Estimates, from a fitted model

ML-estimated volume per atom [Å³]
Bi2Mo4O15 is 14.04
NdFe2P2 is 15.36
MnP0.12V1.88Pb2O8 is 14.43
K4H4Mo5Se2S23 is 22.6
BaCdGaCl7 is 27.4
Al5H4IN2Cl is 16.47
AlRuO4 is 9.91
K5Zn5Sb2As3 is 28.1